Estimated by a model fitted to DFT

ML-estimated HSE06 gives Ni occupying one Ga site in the first coordination shell of one Mo atom in place of a host Ga atom in beta-Ga2O3 [C2/m] a binding energy (positive if they attract) (Mo_Ga(+2) + Ni_Ga(0) → Mo_Ga–Ni_Ga(+2)) of 0.85 eV.

ML-predicted HSE06 gives B at a Si site next to a Li interstitial in β-Si3N4 [P63/m] (remark: shallow levels aren't counted) a E(+1/0) − E_VBM of 0.15 eV.

estimated HSE06 predicts that Zn on the Mo site beside Li replacing a Mo atom in 2H-MoS2 [P63/mmc] has a neutral complex dissociation energy of 1.33 eV.

estimated HSE06 gives nitrogen replacing an oxygen atom paired with interstitial carbon in rutile GeO2 an energy gain upon N_O(0) + C_i(+3) → N_O–C_i(+3) of 3.05 eV.